Q: What does ML-r2SCAN+rVV10 give for YPtSb (110) on WC (112̄0), fit 4 (remark: this method failed a lab check)?
A: The work of separation is 2.92 J/m².

Q: What does ML-r2SCAN+rVV10 give for Zn (101̄0)/1L InSe?
A: The unrelaxed work of separation is 0.33 J/m².